At the ML-r2SCAN meta-GGA level, CuBa₂SO₇ in P4₂/mnm shows a C11 of 108 GPa. At the ML-r2SCAN meta-GGA level, AlZn₁₁Zr in C2/m shows a C11 of 196 GPa. At the ML-r2SCAN meta-GGA level, Ba3MgAl6Ga2Ag6 in R3m shows a C11 of 94 GPa. At the ML-r2SCAN meta-GGA level, LaSmSb in P6₃mc shows a C11 of 99 GPa. At the ML-r2SCAN meta-GGA level, PdTbGe in Imm2 shows a C11 of 183 GPa. At the ML-r2SCAN meta-GGA level, Fe7Ni2Ag35Au in Fmm2 shows a C11 of 168 GPa. According to ML-r2SCAN meta-GGA, PbAuSbSe3 in P21/m has a C11 of 51 GPa. According to ML-r2SCAN meta-GGA, Rh₂NbCa in P4/mmm has a C11 of 193 GPa. According to ML-r2SCAN meta-GGA, Mn₂RhPd in P4/mmm has a C11 of 228 GPa. According to ML-r2SCAN meta-GGA, Sm₈TeP₃N₃ in R-3m has a C11 of 165 GPa. According to ML-r2SCAN meta-GGA, TaNb₃Ge₂Pt₆ in P6₃/mmc has a C11 of 378 GPa. At the ML-r2SCAN meta-GGA level, Au₄La₃Hf in I4/mmm shows a C11 of 116 GPa.